Values estimated by a neural network (not first-principles results):

- film of Rh on F-terminated diamond(100): ML-r2SCAN with HSE06 band edges (remark: this method failed a lab check) barrier height ΦBn 1.81 eV